Q: What does ML-r2SCAN give for Mg₃RhPd₂(2 0 1) surface (No. 123)?
A: The vacuum work function is 3.98 eV.

Task: estimate the ML-r2SCAN result for Cr₃Mn₂Ge₃C(101̄0) surface (No. 193).
Answer: vacuum work function 4.75 eV

Q: What does ML-r2SCAN give for MgMoRu₂(2 2 1) surface (No. 225)?
A: The vacuum work function is 4.10 eV.

Task: estimate the ML-r2SCAN result for YGeBW(1 0 1) surface (No. 62).
Answer: vacuum work function 3.20 eV

Q: What does ML-r2SCAN give for La₅P₆(1 3 0) surface (No. 65)?
A: The vacuum work function is 3.57 eV.

Task: estimate the ML-r2SCAN result for Ta₂Al₃(1 7 1̄) surface (No. 12).
Answer: vacuum work function 4.47 eV

Q: What does ML-PBEsol give for Ti₃Ga₂(2 1 1) surface (No. 127)?
A: The vacuum work function is 4.19 eV.

Task: estimate the ML-r2SCAN result for La₂Au₃Zn(1 1 5) surface (No. 69).
Answer: vacuum work function 3.22 eV